Estimated by a model fitted to DFT

A tungsten atom occupying a hafnium site next to yttrium replacing a hafnium atom in polar orthorhombic HfO2 (Pca21) was studied in ML-estimated HSE06 (remark: shallow levels aren't counted), where its transition level above valence band (-1/-2) equals 4.97 eV.